Surrogate-model predictions (not calculations).

Compound; Symmetry; System; Theory; Remark; Result
melt-quenched amorphous Zn₀.₆Ba₀.₃₇Bi₀.₀₃O₁.₀₁₅; -; -; ML-r2SCAN+rVV10; a learned potential made the glass; gravimetric density 5.71 g cm⁻³
monolayer SnS on Ru(10-10); -; -; ML-r2SCAN+rVV10; -; unrelaxed work of separation W_sep 3.16 J m⁻²
SrHfBr₆; Pm, no. 6; -; ML-r2SCAN+rVV10; -; hole effective mass 2.16 m_e
Al₇S₁₀; R32, no. 155; -; ML-r²SCAN; -; static k value 7.1
In; I4/mmm; dilute Sn solute; ML-r²SCAN; -; solution energy E_sol (elemental solute reference) 0.41 eV
GaP; F-43m; (110) surface; an ML model of the study of adsorption in HSE06+D4 (starting from r2SCAN+rVV10's structures); -; C adsorption energy (HSE06+D4) 4.20 eV
Sc2Ga7Ir2; I422; -; ML-r²SCAN; -; predicted energy band gap 0.00 eV
CdV₂O₆; C2/m, no. 12; nitrogen-on-oxygen substitution (N_O), growth conditions giving the lowest defect formation energy; ML-r2SCAN with HSE06 band edges; further charges may be stable; formation energy for EF in the middle of the band gap 3.70 eV
Tl2Mn3Cl8; R-3m; (01-18) surface; ML-r2SCAN+U; -; surface formation energy 0.18 J m⁻²
Fm3̄m cadmium fluoride (111) on P4mm lead titanate (100); -; -; ML-r2SCAN+rVV10; this method failed a lab check; ideal work of separation 1.11 J m⁻²
Li₂BaTe₂; P3̄m1, no. 164; barium-on-lithium antisite defect (Ba_Li); ML-DD-RSH-CAM; further charges may be stable; ε(0/-1) − Ev 3.30 eV
amorphous Zn45Sn32Si23 oxide; -; -; ML-r2SCAN+rVV10; a learned potential made the glass; elastic modulus 98 GPa